Estimated by a model fitted to DFT

crystal & space group & system & method & remark & result \\
\hline
α-Al2O3 & R-3c & C on Al's site next to K on Al's site & ML-estimated HSE06 hybrid DFT & shallow levels aren't counted & E(−2/−3) - E_VBM 5.83 eV \\
zincblende silicon carbide & - & defect pair of Si-site O and a Cl interstitial & ML-estimated HSE06 hybrid DFT & shallow levels aren't counted & E(0/−1) - E_VBM 2.01 eV \\
ceria (CeO2) & - & defect pair of Ce-site Ga and Ce-site Sr & estimated HSE06 hybrid DFT & - & pairing energy (Ga_{Ce}^-1 + Sr_{Ce}^0 ⇌ (Ga_{Ce}–Sr_{Ce})^-1, energy cost of separating the pair) 1.07 eV \\
ordered Hf0.5Zr0.5O2 & No. 7 & defect pair of O-site Se and Hf-site Si, an ordered alloy & surrogate HSE06 hybrid DFT & shallow levels aren't counted & E_CBM - E(0/−1) 0.19 eV \\
wurtzite aluminum nitride & - & defect pair of Al-site Ba and a N monovacancy & estimated HSE06 hybrid DFT & shallow levels aren't counted & E_CBM - E(+3/+2) 5.6 eV \\
α-gallium nitride & - & defect pair of a Ga monovacancy and a Li interstitial & surrogate HSE06 hybrid DFT & shallow levels aren't counted & E_CBM - E(−1/−2) 1.73 eV \\
monoclinic HfO2 & P21/c & Mn on Hf's site next to interstitial Ni & ML-estimated HSE06 hybrid DFT & - & pairing energy (Mn_{Hf}^+1 + Ni_{i}^+3 ⇌ (Mn_{Hf}–Ni_{i})^+4, energy cost of separating the pair) -0.36 eV \\
zincblende Si0.5Ge0.5 & - & defect pair of Ge-site Mg and a Cr interstitial, an ordered alloy & estimated HSE06 hybrid DFT & shallow levels aren't counted & E_CBM - E(0/−1) 0.25 eV \\
BN & P63/mmc & Cr migration by the interstitial mechanism, hexagonal, charge +1 & ML-estimated r2SCAN meta-GGA & - & migration barrier 0.24 eV \\
diamond cubic silicon & No. 227 & defect pair of a Ga substitutional and a La substitutional & estimated HSE06 hybrid DFT & shallow levels aren't counted & E_CBM - E(+2/+1) 1.09 eV \\
quartz (silica) & No. 154 & defect pair of O-site F and Si-site Li & ML-predicted HSE06 hybrid DFT & - & pairing energy (Fermi energy at mid-gap, energy cost of separating the pair) 4.6 eV \\
zincblende aluminum arsenide & - & Nb–vacancy pair moving on the Al sublattice, -1 charge state & ML-r2SCAN meta-GGA & - & migration barrier 2.03 eV \\